Throughout this document, values are a machine-learned model's estimates of what the named functional would produce, not calculations or measurements. Some random noise has been added.

System: the Mn_i defect added to a cluster of four P substituted next to a vacancy in silicon; functional: ML-predicted HSE06; neutral-interstitial binding energy: 2.7 eV.
The ML-predicted HSE06 value of the defect-pair binding energy (all species neutral, positive for attraction) for a single Ag atom replacing Ge and an interstitial S atom on neighbouring sites in SiGe is 1.23 eV.
The ML-predicted HSE06 functional places the neutral complex binding energy for the nearest-neighbour configuration of Ge on a host lattice site and the Se_Si substitutional defect in Si at 0.2 eV.
Q: What is the ML-predicted HSE06 capture energy (drop in energy on adding one neutral interstitial to the neutral cluster) for Si containing the Sc interstitial attached to a dopant-vacancy complex of composition N2V? A: 3.50 eV.
The ML-predicted HSE06 number for the neutral complex binding energy of an extra Cl atom between lattice sites adjacent to substitutional Ag on the Si site in silicon is 1.3 eV.
